Surrogate-model predictions

Compound, Method, Remark, Interfacial work of separation [J m-2]
P63/mmc Ti(0001) on Pm-3m PbTiO3(100), ML-estimated r²SCAN+rVV10, this method failed a lab check: work of separation, 3.52
AgI(111)B [F-43m] covered by Al2O3(0001) [R-3c], ML-estimated r²SCAN+rVV10, -, 0.42
LaOBr(001) [P4/nmm] covered by HgCdTe2(001) [P-4m2] [zincblende (100)], ML-estimated r²SCAN+rVV10, -, 0.17
Cu2CdGeSe4(001) [I-42m] covered by Pt2Si(100) [I4/mmm], ML-estimated r²SCAN+rVV10, this method failed a lab check: work of separation, 1.05
Hf2S(10-12) [P6_3/mmc] covered by Ca(111) [Fm-3m], ML-estimated r²SCAN+rVV10, -, 1.82
SrHfO3(010) [Pnma] covered by RbDyO2(0001) [R-3m], ML-estimated r²SCAN+rVV10, -, 0.37
Fm-3m NaBr(100) on F-43m CdSe(100), ML-estimated r²SCAN+rVV10, -, 0.45
Fd-3m YIr2(111) on I4/mmm In(001), ML-estimated r²SCAN+rVV10, -, 2.91
Nb2Se9(001) [P-1] covered by Co2AlSi2(01-11) [P-3m1], ML-estimated r²SCAN+rVV10, this method failed a lab check: work of separation, 1.21
BiTi8O7(010) [Cmmm] covered by ScPd3(100) [Pm-3m], ML-estimated r²SCAN+rVV10, -, 2.62
ZrS3(001) [P2_1/m] covered by YIr2(110) [Fd-3m], ML-estimated r²SCAN+rVV10, this method failed a lab check: work of separation, 2.23
P63mc CdS(0001)B on P-3m1 SrMg2Sb2(0001), ML-estimated r²SCAN+rVV10, -, 1.04